{"compound": "NaGaTe₂", "space_group": "C2/c", "method": "ML-G0W0 with spin-orbit coupling", "predicted energy band gap [eV]": 2.0}
{"compound": "Pb₂SnI₆", "space_group": "R3̄m", "method": "ML-HSE06", "predicted energy band gap [eV]": 2.5}
{"compound": "Cs₃BiSe₄", "space_group": "P2₁/c", "method": "ML-HSE06", "predicted energy band gap [eV]": 2.0}
{"compound": "Lu₃Mg₂CrS₈", "space_group": "R3̄m", "method": "ML-HSE06", "predicted energy band gap [eV]": 2.7}
{"compound": "Sc₅NS₄", "space_group": "Immm", "method": "ML-HSE06", "predicted energy band gap [eV]": 0.0}
{"compound": "C6H11YF2O", "space_group": "P-1", "method": "ML-HSE06", "predicted energy band gap [eV]": 6.2}
{"compound": "Nb₂TeMo₂O₁₄", "space_group": "C2/c", "method": "ML-HSE06", "predicted energy band gap [eV]": 3.3}
{"compound": "Bi₁₇GdO₂₄F₆", "space_group": "P2/m", "method": "ML-HSE06", "predicted energy band gap [eV]": 3.1}
{"compound": "GeSeS", "space_group": "P1̄", "method": "ML-GW (G₀W₀@r2SCAN)", "predicted energy band gap [eV]": 3.0}
{"compound": "Ba7MnGe8F48", "space_group": "R3", "method": "ML-HSE06", "predicted energy band gap [eV]": 5.7}
{"compound": "CaBr2·4H2O", "space_group": "P-1", "method": "ML-HSE06", "predicted energy band gap [eV]": 5.7}
{"compound": "Y₉Al₇In₁₄Te₃Se₄₂", "space_group": "C2/c", "method": "ML-HSE06", "predicted energy band gap [eV]": 1.7}
{"compound": "Cs₄Na₂CdHg₂Br₁₂", "space_group": "P1", "method": "an ML model of an optimally tuned hybrid with spin-orbit coupling", "predicted energy band gap [eV]": 4.4}
{"compound": "Ge7Te12F4", "space_group": "I-4", "method": "ML-HSE06+D3", "predicted energy band gap [eV]": 1.3}
{"compound": "CaPuVSeO₇", "space_group": "Cmcm", "method": "ML-HSE06", "predicted energy band gap [eV]": 2.6}
{"compound": "Zn₂PBr", "space_group": "I4̄2d", "method": "ML-HSE06+D3", "predicted energy band gap [eV]": 2.9}
{"compound": "Ca₄Pd₅P₅", "space_group": "Cmcm", "method": "ML-HSE06", "predicted energy band gap [eV]": 0.0}
{"compound": "Ba₇CaPt₈Te₈O₄₈", "space_group": "P312", "method": "ML-evGW0", "predicted energy band gap [eV]": 4.7}
{"compound": "GdY₂O₄Br", "space_group": "P4/mmm", "method": "ML-HSE06", "predicted energy band gap [eV]": 5.0}
{"compound": "CdIn₂SiP₄", "space_group": "I4̄2m", "method": "ML-DD-RSH-CAM with spin-orbit coupling", "predicted energy band gap [eV]": 2.1}
{"compound": "Cs₄TlInSb₄", "space_group": "Pnma", "method": "ML-HSE06", "predicted energy band gap [eV]": 1.3}
{"compound": "PuNb₃WBr₃Cl₈", "space_group": "Cmc2₁", "method": "ML-HSE06", "predicted energy band gap [eV]": 1.0}
{"compound": "Al₂P₆Se₂S₃", "space_group": "Cm", "method": "ML-DD-r2SCANH with spin-orbit coupling", "predicted energy band gap [eV]": 2.4}
{"compound": "ScHf₃O", "space_group": "Pm3̄m", "method": "ML-HSE06", "predicted energy band gap [eV]": 0.0}